Estimates from a network trained on simulations for materials that may not exist (not calculations)

crystal & symmetry & theory & widest phonon gap [cm-1] \\
\hline
Cs2CaF4 & I4/mmm & ML-r²SCAN & 33 \\
Ca₂HgGe & Fm-3m & ML-r²SCAN & 13 \\
CaGa2Te2O2 & C2/m & ML-r2SCAN+rVV10 & 155 \\
HgNO2 & P21/c & ML-r2SCAN+rVV10 & 471 \\
Cs₃Zr₂Br₉ & Cmc2₁ & ML-r2SCAN+U+rVV10 & 29 \\
AuF₂ (gold difluoride) & P2₁/c & ML-r2SCAN+U & 46 \\
Cs(C₄H₄N₂)(NO₂) & C2/c & ML-r2SCAN+rVV10 & 1286 \\
BaCsIrO₆ & P312 & ML-r2SCAN+U & 146 \\
TiCo4Si3 & P4/mmm & ML-r²SCAN & 3 \\
AgGaO2 & R-3 & ML-r²SCAN & 18 \\
AlIn₃W₂N₈ & P-1 & ML-r²SCAN & 101 \\
CaFe2O4-type strontium yttrium oxide & - & ML-r²SCAN & 21 \\
NaKCd₂P₂ & P4 & ML-r2SCAN+rVV10 & 20 \\
LaAl2Ge2 & Pnma & ML-r²SCAN & 22 \\
Mg₂ScBO₄ & I-4 & ML-r²SCAN & 82 \\
Mg₂GaSi₁₀As & P3m1 & ML-r²SCAN & 0 \\